Estimated by a model fitted to DFT

Calculations on the Na–vacancy pair moving on the Ga sublattice in β-gallium oxide (5- charge state) with surrogate DFT (r2SCAN) yield a migration barrier of 2.01 eV.
Calculations on the F_O-C_i complex in monoclinic hafnium oxide (P2_1/c, no. 14) with surrogate hybrid DFT (HSE06) yield a pairing energy (neutral defects, positive = bound) of 2.47 eV.
With ML-estimated DFT (r2SCAN), we obtain for Ti diffusing interstitially in rhombohedral yttrium oxyfluoride (2+ charge state) a migration barrier of 1.74 eV.
With ML-estimated hybrid DFT (HSE06), we obtain for the Cl_i-H_i complex in GaAs (gallium arsenide) a pairing energy (neutral defects, positive = bound) of 1.75 eV.
With ML-estimated hybrid DFT (HSE06), we obtain for the As_O-Co_i complex in ZnO (zinc oxide) a pairing energy ((As_O–Co_i)⁺ formed from As_O⁰ + Co_i⁺, positive = bound) of 1.16 eV.
With ML-hybrid DFT (HSE06), we obtain for the F_O-In_Be complex in wurtzite beryllium oxide a pairing energy ((F_O–In_Be)⁴⁻ formed from F_O³⁻ + In_Be⁻, positive = bound) of 2.16 eV.
With ML-estimated hybrid DFT (HSE06), we obtain for Ge on Hf's site next to a vacancy of O in HfSiO4 (I41/amd) a pairing energy (Fermi level at the conduction band minimum, positive = bound) of -1.23 eV.
With surrogate hybrid DFT (HSE06), we obtain for N migration by the interstitial mechanism in SiC (F-43m) (3C, charge +2) a migration barrier of 2.56 eV.
With ML-estimated hybrid DFT (HSE06), we obtain for Mg on Ge's site next to Mn on Ge's site in α-quartz GeO2 (P3121) (remark: shallow levels aren't counted) an E(2-/-) - E_VBM of 3.96 eV.
Calculations on the C_Si-P_Si complex in Si (silicon) with ML-estimated hybrid DFT (HSE06) (remark: shallow levels aren't counted) yield an E_CBM - E(-/0) of 0.25 eV.
With ML-predicted hybrid DFT (HSE06), we obtain for the C_O-Vac_O complex in cubic scandium oxide a pairing energy (neutral defects, positive = bound) of 2.65 eV.
Calculations on the C_O-F_O complex in hexagonal lanthanum oxide with surrogate hybrid DFT (HSE06) (remark: shallow levels aren't counted) yield an E(-/0) - E_VBM of 3.33 eV.
Calculations on the Ag_Zn-Vac_Te complex in ZnTe (zinc telluride) with surrogate hybrid DFT (HSE06) yield a pairing energy ((Ag_Zn–Vac_Te)⁺ formed from Ag_Zn⁻ + Vac_Te²⁺, positive = bound) of 0.95 eV.
Calculations on the C_i-F_i complex in rutile titanium dioxide (P4_2/mnm, no. 136) with estimated hybrid DFT (HSE06) (remark: shallow levels aren't counted) yield an E(2-/-) - E_VBM of 3.06 eV.
Calculations on Fe diffusing interstitially in diamond-cubic carbon (neutral charge state) with ML-estimated hybrid DFT (HSE06) yield a migration barrier of 1.61 eV.
Calculations on the Be_Ga-Y_Ga complex in GaSb (gallium antimonide) with ML-predicted hybrid DFT (HSE06) yield a pairing energy (neutral defects, positive = bound) of 0.12 eV.
Calculations on Cl on As's site next to Zn on B's site in cubic BAs (F-43m) with surrogate hybrid DFT (HSE06) yield a pairing energy (Fermi level at the valence band maximum, positive = bound) of 1.6 eV.
With ML-DFT (r2SCAN), we obtain for P migration by the vacancy mechanism in Ge (Fd-3m) (diamond-cubic, on Ge's site, paired with a vacancy of Ge, charge -2) a migration barrier of 1.2 eV.
With estimated hybrid DFT (HSE06), we obtain for the Ge_B-Mn_B complex in h-boron nitride a pairing energy ((Ge_B–Mn_B)²⁻ formed from Ge_B⁻ + Mn_B⁻, positive = bound) of -0.04 eV.
With ML-estimated hybrid DFT (HSE06), we obtain for the Li_Ga-Y_Ga complex in GaN (gallium nitride) (remark: shallow levels aren't counted) an E_CBM - E(0/+) of 3.09 eV.
With ML-estimated hybrid DFT (HSE06), we obtain for the Vac_Al-Cu_i complex in theta-alumina (remark: shallow levels aren't counted) an E_CBM - E(0/+) of 5.77 eV.
Calculations on the Ti_Ga-Ti_In complex in InGaZnO4 (IGZO) (P2/m, no. 10) (compositionally ordered alloy) with estimated hybrid DFT (HSE06) yield a pairing energy ((Ti_Ga–Ti_In)²⁺ formed from Ti_Ga⁺ + Ti_In⁺, positive = bound) of -0.17 eV.
Calculations on the Cu_Si-Ga_Si complex in alpha-quartz silica with ML-estimated hybrid DFT (HSE06) yield a pairing energy ((Cu_Si–Ga_Si)³⁻ formed from Cu_Si²⁻ + Ga_Si⁻, positive = bound) of -1.32 eV.
Calculations on Ge diffusing interstitially in zincblende zinc sulfide (4+ charge state) with estimated DFT (r2SCAN) yield a migration barrier of 1.84 eV.
With ML-hybrid DFT (HSE06), we obtain for the Si_Mo-F_i complex in 2H-molybdenum disulfide (remark: shallow levels aren't counted) an E(2-/-) - E_VBM of 0.89 eV.
Calculations on Sb migration by the interstitial mechanism in AlAs (F-43m) (zinc-blende, charge -1) with ML-estimated hybrid DFT (HSE06) yield a migration barrier of 1.09 eV.
Calculations on the F_O-W_Zr complex in monoclinic zirconia with ML-estimated hybrid DFT (HSE06) yield a pairing energy ((F_O–W_Zr)²⁻ formed from F_O⁰ + W_Zr⁻ + e⁻, positive = bound) of 0.39 eV.
With ML-DFT (r2SCAN), we obtain for Mg migration by the vacancy mechanism in Au (Fm-3m) (fcc, on Au's site, paired with a vacancy of Au) a migration barrier of 0.59 eV.
With surrogate hybrid DFT (HSE06), we obtain for N on O's site next to S on O's site in MgO (Fm-3m) (remark: shallow levels aren't counted) an E_CBM - E(+/2+) of 5.58 eV.
Calculations on Mn diffusing interstitially in GaP (gallium phosphide) (neutral charge state) with ML-DFT (r2SCAN) yield a migration barrier of 0.56 eV.
Calculations on the Bi_Ge-La_Si complex in zincblende SiGe (F-43m, no. 216) (compositionally ordered alloy) with ML-hybrid DFT (HSE06) yield a pairing energy ((Bi_Ge–La_Si)⁰ formed from Bi_Ge⁺ + La_Si⁻, positive = bound) of 0.52 eV.
Calculations on Ga on Sn's site next to interstitial Li in α-SnO (P4/nmm) with ML-predicted hybrid DFT (HSE06) yield a pairing energy ((Ga_Sn–Li_i)⁰ formed from Ga_Sn⁻ + Li_i⁺, positive = bound) of 0.42 eV.